Predictions of a model fitted to DFT for known or invented materials (not calculations).

Crystal & Symmetry & Method & Cohesive energy per atom [eV per atom] \\
\hline
monoclinic C9H8N2O2S & P21 & ML-r²SCAN+rVV10 & 4.99 \\
cubic NbGa3 & Pm-3m & ML-DFT (r2SCAN) & 3.95 \\
monoclinic Ti9Zn3Fe3Ge2N5 & P21/m & ML-r²SCAN+rVV10 & 5.46 \\
orthorhombic PoCl2 & Pnnm & ML-DFT (r2SCAN) & 2.21 \\
TlTeI3 & P1 & ML-DFT (r2SCAN) & 1.97 \\
tetragonal LaNiGeP2 & I4mm & ML-DFT (r2SCAN) & 4.67 \\
cubic ordered MgRhIn0.25Ga0.75 & P-43m & ML-DFT (r2SCAN) & 3.81 \\
tetragonal HfScTiN3 & I4/mmm & ML-DFT (r2SCAN) & 6.92 \\
tetragonal Mo4Ag5 & I4/mmm & ML-DFT (r2SCAN) & 3.93 \\
hexagonal Sc4SeS2O & P63/mmc & ML-r²SCAN+rVV10 & 5.85 \\
orthorhombic Ca2YGaS5 & Cmc21 & ML-DFT (r2SCAN) & 4.84 \\
Li2Ca2US6 & C2/m & ML-DFT (r2SCAN) & 4.57 \\
V6ZnRh & Pm-3 & ML-DFT (r2SCAN) & 4.56 \\
rhombohedral Sc11Ti11Ge24N18 & R3 & ML-DFT (r2SCAN) & 5.43 \\
Cs2CaP2O6 & R-3m & ML-r²SCAN+rVV10 & 5.18 \\
hexagonal Re5CN2 & P-6m2 & ML-DFT (r2SCAN) & 7.02 \\
orthorhombic Sr2GdCu3O7 & Pmmm & ML-DFT (r2SCAN) & 5.09 \\
orthorhombic CoRu5Ga6 & Imm2 & ML-DFT (r2SCAN) & 4.76 \\
monoclinic Bi11Nb5O28 & C2/m & ML-DFT (r2SCAN) & 5.07 \\
tetragonal Hf4AlGe & I422 & ML-DFT (r2SCAN) & 6.03 \\
triclinic Ge12H8BrN3OS & P-1 & ML-r²SCAN+rVV10 & 3.64 \\
orthorhombic Sc4HgCu2 & Cmcm & ML-r²SCAN+rVV10 & 3.99 \\
La4ScInFe2Co3 & P31m & ML-DFT (r2SCAN) & 4.25 \\
tetragonal HfSn2Sb4 & I-42d & ML-r²SCAN+rVV10 & 3.59 \\